Estimates, from a fitted model

# ML-estimated incompressibility [gigapascals]; ML-estimated isotropic shear modulus [gigapascals]; ML-estimated average atomic volume [Å³]; ML-estimated heat of formation [eV/atom]; ML-estimated thermal conductivity κ [W/m·K]
Ti$_{3}$AlZnSb$_{12}$Ru$_{4}$: 103 55 21.0 -0.39 1.74
V2Bi2Te2S3: 55 25 23.2 -0.58 0.99
Cs0.95Rb0.05CdF3: 59 27 17.78 -2.72 2.49
CeS3: 56 29 22.1 -1.63 2.04
Ta$_{4}$N$_{3}$ [I4/mmm]: 310 170 11.88 -1.05 24.6
La2Sn2S7: 66 31 23.0 -1.45 1.02
YbErSe$_{3}$: 65 29 25.5 -2.02 1.21
GdB$_{12}$Ru$_{4}$: 251 160 9.41 -0.41 20.2
Pr(NiAs)$_{2}$ [I4/mmm]: 100 52 16.41 -0.86 14.9
Y$_{1.8}$Sm$_{0.2}$O$_{3}$: 147 66 14.99 -3.93 6.1
BaN [Fm$\bar{3}$m]: 34.0 18 25.2 -0.61 1.88
Ba$_{2}$NdTaO$_{6}$: 139 59 15.78 -3.42 1.98
Sm$_{1.9}$Bi$_{0.1}$Ir$_{2}$O$_{7}$: 198 72 12.41 -2.23 3.23
Pr$_{3}$Ga$_{2}$Br$_{15}$: 21.2 10 31.7 -1.78 0.53
Sr5W2N7: 73 35 18.00 -1.07 3.12
SnTeMo: 76 37 23.3 -0.17 4.22
Eu$_{3}$Cs$_{3}$ScFe$_{12}$Sb$_{13}$: 42.4 25 24.1 -0.39 1.64
Ca$_{0.95}$Mg$_{0.06}$Sn$_{1.01}$Fe$_{0.01}$Si$_{0.98}$O$_{5}$: 120 58 12.15 -2.83 3.40
Fe$_{0.264}$Mn$_{0.066}$VSe$_{2}$: 66 34 19.03 -0.81 2.23
Si$_{7}$Pd$_{12}$Au$_{2}$: 172 51 14.36 -0.58 20.5